Surrogate-model predictions

crystal; functional; remark; W_sep [J/m^2]
film of cubic carbon(100) on rhombohedral cadmium chloride (0001); ML-r2SCAN+rVV10; -; 0.67
film of hexagonal close-packed osmium(101̄0) on cubic hafnium carbide (100); ML-r2SCAN+rVV10; -; 3.6
film of monoclinic Nb₆C₅(110) on cubic MgPd(100); ML-r2SCAN+rVV10; -; 3.1
film of cubic V₃Sb(110) on tetragonal titanium aluminide (101); ML-r2SCAN+rVV10; -; 4.24
film of face-centered cubic palladium(110) on tetragonal dimolybdenum nitride (001); ML-r2SCAN+rVV10; -; 3.53
film of orthorhombic Hf₃AlN(021) on hexagonal aluminum diboride (101̄2); ML-r2SCAN+rVV10; -; 4.31
Pnma PtGe(011) on P63/mmc NiSb(0001); ML-r2SCAN+rVV10; -; 2.76
film of orthorhombic titanium monosilicide (110) on monoclinic magnesium tungstate (110); ML-r2SCAN+rVV10; this method failed a lab check: work of separation; 1.67
film of hexagonal Ti₂GaC(0001) on orthorhombic platinum silicide (100); ML-r2SCAN+rVV10; -; 4.48
film of B2 SmRh(110) on layered perovskite Ca₃Ti₂O₇(110); ML-r2SCAN+rVV10; this method failed a lab check: work of separation; 1.52
film of hexagonal tantalum disulfide (0001) on cubic germanium(110); ML-r2SCAN+rVV10; this method failed a lab check: work of separation; 0.76
film of orthorhombic Pd₃Te₂(110) on orthorhombic dicesium trisulfide (110); ML-r2SCAN+rVV10; this method failed a lab check: work of separation; 0.59